These calculated values have been blurred a little, so none is exact

ZnO (P63mc), +1 state of Au interstitial, wurtzite
functional: approximate HSE06
energy barrier for diffusion (excluding formation) (in all three dimensions): 1.58 eV